Estimates for ideal, clean interfaces

{"compound": "Fm-3m Ni(111) on Pm-3m TiRu(100)", "method": "estimated r2SCAN+rVV10", "ideal work of separation [J/m^2]": 5.08}
{"compound": "BaMoO3(100) [Pm-3m] on TiSi2(010) [Cmcm]", "method": "estimated r2SCAN+rVV10", "ideal work of separation [J/m^2]": 2.9}